At the ML-HSEsol level, Ca3Ga2Te2Cl4 (space group C2/m) shows a high-frequency dielectric constant of 4.6.
At the ML-r2SCAN+rVV10 with HSE06 band edges level, PrH2(111) on ZnTe(110), coincidence cell 2 (remark: this method failed a lab check; 4f levels left out) shows an n-SBH of 0.7 eV.